To the reader: each result here is what a machine-learned model estimates the named functional would give, not a calculation or measurement. Some random noise has been added.

The estimated HSE06 data give the pairing energy (isolated neutral defects minus neutral pair, positive if bound) for a single S atom replacing O directly beside Si substituting for O in ZnO as -0.04 eV.
At the estimated r2SCAN+rVV10 level, the relaxed separation energy per unit area for a layer of Y(0001) on a substrate of ZrO2(001) (tetragonal zirconia structure) with C at a dose of 2.8e14 cm^-2 sandwiched between them (remark: this method failed a lab check: a work of adhesion's change between two substrates) is 2.00 J/m2.
Modelling the Mo interstitial at the junction of LaSi (FeB type) and Ge(110) (remark: an idealized interface) with estimated r2SCAN, one finds that the interface segregation energy (lowest-energy interface site minus semiconductor bulk site) is about -3.5 eV.
Going by estimated HSE06, the defect-defect binding energy for the P_Ga substitutional defect next to Se at a site normally held by O in Ga2O3 (C2/m) (remark: all defects neutral) should be -0.8 eV.
The estimated HSE06 total complex binding energy (summed formation energies of the neutral constituents minus that of the neutral cluster) for a single ZnIn3V defect in Ge is 3.9 eV.
